# Learned estimates of DFT results

amorphous Zn72In19As9 oxide by ML-r²SCAN+rVV10 (remark: a learned potential made the glass) => formation energy -1.63 eV/atom
(110)-oriented Ta$_{5}$W$_{2}$Sc$_{2}$B$_{2}$ surface (Cmmm) by ML-r2SCAN => surface energy per unit area 2.53 J/m²
Sr$_{2}$In$_{2}$Ga (Immm) by ML-r2SCAN => ΔH$_{f}$ -0.52 eV/atom
(010)-oriented Sr$_{7}$B$_{4}$S$_{13}$ surface (C2/c), from the bulk band edges by ML-r²SCAN+rVV10 => ionisation energy 4.54 eV
ZrPdPb (F-43m), at 300 K by ML-r2SCAN => lattice thermal conductivity without isotope scattering 11.0 W/m-K
arsenic dioxide (AsO$_{2}$) (Pnma) by ML-r2SCAN => electron band mass 1.06 m₀
R-3m GeSb2Te4(0001) on P63/mmc CuScO2(10-10) by ML-r²SCAN+rVV10 with HSE06 band edges => hole barrier from the film into the substrate 1.12 eV
orthorhombic Ca2DyCu3O7 (Pmmm), oxygen vacancy diffusion, path: the easiest by ML-r²SCAN on a learned potential's paths => migration barrier 0.61 eV
BeB$_{3}$AsH$_{2}$O$_{8}$ (Pnma), (H_B + B_H) defect complex, charge: 0 by ML-r2SCAN => total energy change on exchanging the positions of two nearby atoms 2.54 eV
cubic SrF$_{2}$(110) on spinel MgSc$_{2}$S$_{4}$(110) by ML-r²SCAN+rVV10 (remark: this method failed a lab check) => work of separation per unit area 0.80 J/m²
β-Al$_{0.25}$In$_{0.5}$Ga$_{1.25}$O$_{3}$/β-Al$_{x}$In$_{1-x}$GaO$_{3}$ (x = 0.5) heterojunction grown on β-Al$_{0.75}$In$_{0.5}$Ga$_{0.75}$O$_{3}$(−201) by an ML model of a dielectric-dependent hybrid with spin–orbit coupling (remark: this method failed a lab check) => hole barrier from the first layer into the second layer -0.03 eV
La2GdAs4Au7 (P3m1) by ML-r2SCAN => incompressibility 93 GPa
Ba$_{2}$MgO$_{5}$ (Pnma) by ML-r²SCAN and HSE06 => optical permittivity ε$_{opt}$ 3.13
AgZn$_{2}$AlTe$_{4}$ (I-42m) by ML-HSE06+D3 => predicted band-gap energy 2.13 eV
(101)-oriented GdMn$_{2}$Si$_{2}$ surface (Fddd) by ML-r2SCAN => surface energy per unit area 1.47 J/m²
non-crystalline 73B$_{2}$O$_{3}$-27Y$_{2}$O$_{3}$ (mol%) by ML-r²SCAN+rVV10 (remark: a learned potential made the glass) => dens. 3.21 g/cm^3
elemental tin (Sn) (I4$_{1}$/amd), isolated Ag impurity by ML-r2SCAN => dissolution energy from the elemental solute 0.42 eV
Ca$_{2}$In/6H-SiC(000-1) by ML-r²SCAN with HSE06 band edges (remark: this method failed a lab check) => Schottky barrier Φ$_{n}$ 2.11 eV
Fr$_{6}$Ti$_{2}$PoO$_{9}$ (P-3) by ML-r²SCAN+rVV10 => hole effective mass 8.9 m₀
Cs$_{2}$BeH$_{4}$ (Pnma) by ML-r2SCAN => ΔH$_{f}$ -0.36 eV/atom
Ba$_{2}$ZnIn$_{5}$Ga$_{3}$Au (P3m1) by ML-r2SCAN => ΔH$_{f}$ -0.40 eV/atom
Ba3Ag2Au (P-3m1) by ML-r2SCAN => incompressibility 27.6 GPa
non-crystalline Ge$_{8}$Te$_{64}$S$_{28}$ by ML-r²SCAN+rVV10 (remark: a learned potential made the glass) => Young's modulus 18.3 GPa
a-ZrO$_{2}$ covered by largely disordered PtSc by ML-r2SCAN (remark: a learned potential made the glass; this method failed a lab check) => effective workfunction Φ$_{eff}$ 3.59 eV